Surrogate-model predictions for materials that may not exist:

According to ML-r²SCAN, quasi-harmonic to first order, hexagonal BeC2 (P6/mmm) has an α_V/3 at 300 K (r2SCAN) of 8.2 ppm/K.

At the ML-r²SCAN+rVV10 level, orthorhombic Sn3SSe2 (100) (Pnma) shows an ionization energy of 4.71 eV.

According to ML-r²SCAN+rVV10, triclinic C17H16Br4O2 (P-1) has an estimated energy band gap of 3.14 eV.

At the ML-r²SCAN and r²SCAN+rVV10 level, rhombohedral Bi2TeSe2 (R3m) shows a static ε_r of 61.0.

According to ML-r²SCAN, monoclinic Th6C5 (001) (C2/m) has a work function φ of 2.85 eV.

According to ML-r²SCAN with HSE06 band edges, N on O's site in TbTaO4 (C2/c) (remark: further charges may be stable; 4f levels left out) has an acceptor level (0/−) above E_v of 1.91 eV.

At the ML-r²SCAN+rVV10 level, orthorhombic C8H24Cl4N2Pb (Cmc21) shows a ΔE_f of -0.38 eV per atom.

According to ML-r²SCAN+U+rVV10, triclinic Cu3In9O16 (001) (P-1) has a surface formation energy of 1.09 J m⁻².